Estimates for ideal, clean interfaces

- antifluorite diiridium phosphide (100) covered by B2 ErMg(111): estimated r2SCAN+rVV10 ideal work of separation 4.63 J m⁻²
- rhombohedral antimony(0001) covered by tetragonal ditantalum silicide (112): estimated r2SCAN+rVV10 ideal work of separation 2.18 J m⁻²
- tetragonal silver aluminum selenide (110) covered by orthorhombic vanadium monoboride (001): estimated r2SCAN+rVV10 (remark: this method failed a lab check: work of separation) ideal work of separation 1.79 J m⁻²
- rhombohedral zinc metastannate (11-20) covered by tetragonal lithium cyanamide (101): estimated r2SCAN+rVV10 ideal work of separation 0.97 J m⁻²
- half-Heusler YNiSb(110) covered by trigonal platinum diselenide (0001): estimated r2SCAN+rVV10 (remark: this method failed a lab check: work of separation) ideal work of separation 1.2 J m⁻²
- fcc rhodium(100) covered by L12 HfIr3(110): estimated r2SCAN+rVV10 ideal work of separation 5.68 J m⁻²
- titanium nitride (001) on barium sulfate (100): estimated r2SCAN+rVV10 (remark: this method failed a lab check: a work of adhesion's change between two substrates) ideal work of separation 0.85 J m⁻²
- CuZn(110) on scandium disilicate (110): estimated r2SCAN+rVV10 (remark: this method failed a lab check: a work of adhesion's change between two substrates) ideal work of separation 0.73 J m⁻²
- orthorhombic red lead (110) covered by fcc cobalt(110): estimated r2SCAN+rVV10 (remark: this method failed a lab check: work of separation) ideal work of separation 2.04 J m⁻²
- rock-salt thorium monoselenide (100) covered by cubic LaRu2(100): estimated r2SCAN+rVV10 ideal work of separation 2.23 J m⁻²
- trigonal Ti6O(0001) covered by trigonal Ti3O(0001): estimated r2SCAN+rVV10 ideal work of separation 4.69 J m⁻²
- molybdenum(110) on Ca-terminated calcium stannate (010): estimated r2SCAN+rVV10 (remark: this method failed a lab check: a work of adhesion's change between two substrates) ideal work of separation 1.46 J m⁻²
- barium(110) on MgB-terminated magnesium diboride (10−14): estimated r2SCAN+rVV10 (remark: this method has passed no lab check, and failed one on pairs that react) ideal work of separation 1.57 J m⁻²
- α-B6O(01-12) covered by ferroelectric orthorhombic hafnium oxide (210): estimated r2SCAN+rVV10 ideal work of separation 2.88 J m⁻²
- tetragonal manganese(II) fluoride (101) covered by rhombohedral indium fluoride (01-12): estimated r2SCAN+rVV10 ideal work of separation 1.27 J m⁻²
- cubic PdCu3(100) covered by tetragonal Zr3Ge(100): estimated r2SCAN+rVV10 ideal work of separation 3.58 J m⁻²